formula & space group & theory & atomic volume [Å3/atom] \\
\hline
Os12N5 & R32 & ML-r2SCAN+rVV10 & 11.9 \\
Rh7Mn3 & Immm & ML-DFT-r2SCAN & 13.7 \\
Mg4Ga9Pd & P4/mmm & ML-DFT-r2SCAN & 17.9 \\
CuBeSe2 & I-42d & ML-optB86b-vdW & 18.2 \\
Co4Si3O12 & I-42d & ML-DFT-r2SCAN & 9.40 \\
La6AlBiO12 & Cmmm & ML-DFT-r2SCAN & 15.8 \\
Ga10Si2Ge3Sb5 & I-42d & ML-DFT-r2SCAN & 25.8 \\
PtAlO4 & Cmmm & ML-DFT-r2SCAN & 9.78 \\
Mg3SrVO5 & Cm & ML-r2SCAN+U & 11.3 \\
Tc2ZrTa2C4 & P2_1/m & ML-DFT-r2SCAN & 11.9 \\
Ga2CuAg & P4/mmm & ML-DFT-r2SCAN & 15.5 \\
Cu2InGaTeS3 & P1 & ML-DFT-r2SCAN & 21.9 \\
Ti2CrCo6Pd3 & C2/c & ML-DFT-r2SCAN & 12.8 \\
La3Au7Ga4 & C2/m & ML-DFT-r2SCAN & 20.9 \\
CeZn3Fe4CuGe5 & Pmm2 & ML-DFT-r2SCAN & 15.5 \\
CsK2Ba3SbO8 & P-1 & ML-DFT-r2SCAN & 19.0 \\